Machine-learning estimates, not calculations

According to ML-r2SCAN+rVV10, Lu2Sn2O7 (110) [Fd-3m] deposited on InAs (110) [F-43m] has an ideal work of separation of 0.8 J m⁻².

According to ML-r2SCAN+rVV10, Im-3m W(111) on P63/mmc Ti2GaN(0001) has an ideal work of separation of 4.59 J m⁻².

According to ML-r2SCAN+rVV10, ZrO2 (001) [P42/nmc] deposited on AgLaOS (001) [P4/nmm] has an ideal work of separation of 0.73 J m⁻².

At the ML-r2SCAN+rVV10 level, Pm-3m LaMg(110) on Fm-3m Ba2MgWO6(111) (remark: this method failed a lab check: work of separation) shows an ideal work of separation of 1.68 J m⁻².

At the ML-r2SCAN+rVV10 level, Pt3Si (110) [C2/m] deposited on Cr (100) [Im-3m] shows an ideal work of separation of 4.14 J m⁻².

At the ML-r2SCAN+rVV10 level, CoSi (110) [P213] deposited on BaS (100) [Fm-3m] (remark: this method failed a lab check: work of separation) shows an ideal work of separation of 0.71 J m⁻².

At the ML-r2SCAN+rVV10 level, BaCu2O2 (001) [I41/amd] deposited on SrZrO3 (010) [Pnma] shows an ideal work of separation of 2.41 J m⁻².

According to ML-r2SCAN+rVV10, TiIr3 (110) [Pm-3m] deposited on Sr (0001) [P63/mmc] has an ideal work of separation of 3 J m⁻².

According to ML-r2SCAN+rVV10, HfO2 (210) [Pca21] deposited on AlN (11-20) [P63mc] has an ideal work of separation of 2.1 J m⁻².

According to ML-r2SCAN+rVV10, Pd2Si (0001) [P-62m] deposited on ZrB2 (0001) [P6/mmm] has an ideal work of separation of 4.62 J m⁻².

According to ML-r2SCAN+rVV10, P63/mmc Ru(0001) on P4/nmm LaCuOSe(101) (remark: this method failed a lab check: work of separation) has an ideal work of separation of 1.99 J m⁻².

At the ML-r2SCAN+rVV10 level, Pt (111) [Fm-3m] deposited on MoO3 (100) [Pnma] (remark: this method failed a lab check: work of separation) shows an ideal work of separation of 0.71 J m⁻².

According to ML-r2SCAN+rVV10, ZrTe2 (0001) [P-3m1] deposited on MgF2 (101) [P42/mnm] (remark: this method failed a lab check: work of separation) has an ideal work of separation of 0.23 J m⁻².

At the ML-r2SCAN+rVV10 level, Cmcm CsCuO(100) on P4/mmm K2PdCl4(001) shows an ideal work of separation of 0.52 J m⁻².

At the ML-r2SCAN+rVV10 level, Mo3Si (100) [Pm-3n] deposited on MnAs (10-10) [P63/mmc] shows an ideal work of separation of 2.86 J m⁻².

At the ML-r2SCAN+rVV10 level, YB4 (110) [P4/mbm] deposited on Cu (100) [Fm-3m] shows an ideal work of separation of 3.21 J m⁻².

At the ML-r2SCAN+rVV10 level, the TiAl-terminated Ti3AlC (111)/Ta (110) interface (remark: this method has passed no lab check, and failed one on pairs that react) shows an ideal work of separation of 4.71 J m⁻².

At the ML-r2SCAN+rVV10 level, R-3m BaGeF6(01-12) on F-43m AlAs(110) shows an ideal work of separation of 0.47 J m⁻².

According to ML-r2SCAN+rVV10, the NiSi2 (110)/Sc (0001) interface (remark: this method has passed no lab check, and failed one on pairs that react) has an ideal work of separation of 3.78 J m⁻².

According to ML-r2SCAN+rVV10, BaSe3 (100) [P-421m] deposited on Li2O (111) [Fm-3m] has an ideal work of separation of 0.28 J m⁻².

According to ML-r2SCAN+rVV10, Ti2InN (0001) [P63/mmc] deposited on MnO2 (101) [P42/mnm] (remark: this method failed a lab check: work of separation) has an ideal work of separation of 6.58 J m⁻².

At the ML-r2SCAN+rVV10 level, SnS2 (0001) [P-3m1] deposited on Sr3GaN3 (0001) [P63/m] shows an ideal work of separation of 0.59 J m⁻².

According to ML-r2SCAN+rVV10, P63/mmc GaS(0001) on P-3m1 ThCu2P2(0001) has an ideal work of separation of 0.4 J m⁻².

According to ML-r2SCAN+rVV10, P63mc AlN(11-20) on Immm Rb2PtS2(001) has an ideal work of separation of 0.43 J m⁻².

At the ML-r2SCAN+rVV10 level, NbAu2 (11-20) [P6/mmm] deposited on NaI (110) [Fm-3m] (remark: this method failed a lab check: work of separation) shows an ideal work of separation of 0.73 J m⁻².

According to ML-r2SCAN+rVV10, ScPt (110) [Pm-3m] deposited on Pd4S (110) [P-421c] has an ideal work of separation of 3.54 J m⁻².

At the ML-r2SCAN+rVV10 level, TaB2 (10-11) [P6/mmm] deposited on Ni (100) [Fm-3m] shows an ideal work of separation of 4.11 J m⁻².

According to ML-r2SCAN+rVV10, I4/mcm Mo2B(001) on R-3m NaN3(01-12) (remark: this method failed a lab check: work of separation) has an ideal work of separation of 0.94 J m⁻².

At the ML-r2SCAN+rVV10 level, Ru(0001) on LiGaO2(010) (β-NaFeO2 structure) (remark: this method failed a lab check: a work of adhesion's change between two substrates) shows an ideal work of separation of 1.8 J m⁻².

At the ML-r2SCAN+rVV10 level, TmIn3 (110) [Pm-3m] deposited on NiSi (111) [Pnma] shows an ideal work of separation of 2.71 J m⁻².

At the ML-r2SCAN+rVV10 level, CsAu (110) [Pm-3m] deposited on Lu2WO6 (001) [P2/c] shows an ideal work of separation of 0.87 J m⁻².

At the ML-r2SCAN+rVV10 level, LiZn (111) [Fd-3m] deposited on TiO2 (101) [I41/amd] (remark: this method failed a lab check: work of separation) shows an ideal work of separation of 1.25 J m⁻².